Task: estimate the ML-r²SCAN+rVV10 result for IrSTe2Y4 [P2/m].
Answer: shear modulus μ 38.5 GPa

Task: estimate the ML-r²SCAN+rVV10 result for LaCuOSe (102) with a Zn (0001) overlayer (remark: this method failed a lab check).
Answer: work of separation W_sep 0.81 J m⁻²

Q: What does ML-r²SCAN give for La3P2Rh7 [R-3m]?
A: The K_0 is 156 GPa.

Q: What does ML-r²SCAN+rVV10 with HSE06 band edges give for P4/mmm MnGa(001) on I-42m Cu2HgGeS4(001) (remark: this method failed a lab check)?
A: The Schottky barrier to the conduction band is 0.42 eV.

Q: What does ML-RPBE give for a (21-32)-oriented HO8Sr9 surface [P6mm]?
A: The DFT-RPBE adsorption energy E_ads of S is -2.23 eV.

Q: What does ML-HSE give for a (11-1)-oriented Ge9Hf10O40Te surface [C2] (from the bulk band edges)?
A: The ionisation energy is 7.34 eV.

Task: estimate the ML-r²SCAN result for amorphous 96.9HfO2–3.1P2O5 (mol%) (remark: a learned potential made the glass).
Answer: ε_s 17.8

Q: What does ML-r²SCAN give for F20K12Tl3Zn2 [P4_2/mmc]?
A: The estimated band gap is 0.00 eV.

Q: What does ML-r²SCAN give for a neutral Ni vacancy in VNi2Bi [P4/nmm] (Ni-rich)?
A: The energy of formation is 0.85 eV.

Q: What does ML-HSE give for MgNa4O12P3Y [R3c] (remark: without LO-TO splitting)?
A: The maximum zone-center phonon frequency (no LO-TO splitting) is 1171 1/cm.

Q: What does ML-r²SCAN on a learned potential's paths give for V_O migration in O36PdSi12Ti5 [C2] (ion charge: -2, path: the easiest)?
A: The migration energy ΔE_m is 1.28 eV.

Task: estimate the ML-r²SCAN result for a (101)-oriented FeLa3O2S3 surface [Pnma] (from the bulk band edges).
Answer: ionisation energy 3.53 eV

Q: What does ML-r²SCAN give for Mo7N12Ti [Cm]?
A: The room-temperature resistivity is 111 μΩ·cm.

Q: What does an ML model of a learned potential give for a-Sb17As14Ge20Bi49?
A: The mass density is 5.75 g/cm^3.

Task: estimate the ML-r²SCANh result for DyIrMoO7Ru [P1].
Answer: static relative permittivity 20.1

Q: What does ML-PBE0 give for Ba4C3Ca2N8O12Si6 [P-1]?
A: The formation energy is -2.16 eV per atom.